ML-r²SCAN+rVV10 with HSE06 band edges gives the interface between K(110) and Li3PO4(010) an electron barrier of 2.4 eV. ML-r²SCAN+rVV10 with HSE06 band edges predicts that the interface between Cu3Au(111) and ScN(001) has an electron barrier of -0.1 eV. ML-r²SCAN+rVV10 with HSE06 band edges predicts that Al(111) on GeO2(110) (rutile structure) has an electron barrier of 0.4 eV. ML-r²SCAN+rVV10 with HSE06 band edges predicts that the interface between CuPd(110) and TiO2-terminated BaTiO3(001) has an electron barrier of 0.2 eV.